Formula	Method	Remark	Ideal work of separation [J/m^2]
Fm-3m PrH<sub>2</sub>(110)/Pnma Sb<sub>2</sub>Se<sub>3</sub>(100)	ML-r2SCAN+rVV10	this method failed a lab check	1.5
P6/mmm LaZn<sub>5</sub>(10-10)/P4<sub>2</sub>/nmc HfO<sub>2</sub>(001)	ML-r2SCAN+rVV10	this method failed a lab check	1.4
P4<sub>2</sub>/mnm MgF<sub>2</sub>(100)/Pm-3m CsPbF<sub>3</sub>(100)	ML-r2SCAN+rVV10	this method failed a lab check	0.5
Pnma TiB(001)/Cmcm SnSe(010)	ML-r2SCAN+rVV10	this method failed a lab check	2.1